Machine-learning estimates, not calculations

crystal; functional; remark; work of separation [J m⁻²]
In(001)/Pt₂B(101̄0); ML-estimated r²SCAN+rVV10; -; 2.22
ThRh₃(111)/hexagonal GaN(112̄0); ML-estimated r²SCAN+rVV10; this method failed a lab check: work of separation; 2.53
Ru(101̄0)/Ti₅Si₃(101̄0); ML-estimated r²SCAN+rVV10; -; 6.01
Pnma AlO2H(100) on I-4 BAsO4(100); ML-estimated r²SCAN+rVV10; -; 0.46
CsAuCl₃(001)/PbTe(100); ML-estimated r²SCAN+rVV10; -; 0.17
Hf₂S(0001)/RuP₂(001); ML-estimated r²SCAN+rVV10; this method failed a lab check: work of separation; 4.4
Ta₂AlC(0001)/Pt₂B(0001); ML-estimated r²SCAN+rVV10; -; 6.26
Ce(111) bonded to RuB₂(210) (ruthenium diboride structure); ML-estimated r²SCAN+rVV10; this method has passed no lab check, and failed one on pairs that react; 3.69